Compound; Method; Remark; ρ [g/cm³]
amorphous (Nb2O5)0.56(Ta2O5)0.44; ML-r²SCAN+rVV10; a learned potential made the glass; 5.52
melt-quenched amorphous Nb0.92Zr0.08O1.79N0.45; ML-r²SCAN+rVV10; a learned potential made the glass; 4.76
amorphous (Nb2O5)0.613(ZrO2)0.387; ML-r²SCAN+rVV10; a learned potential made the glass; 4.53
amorphous (Nb2O5)0.504(TiO2)0.421(PbO)0.075; ML-r²SCAN+rVV10; a learned potential made the glass; 4.44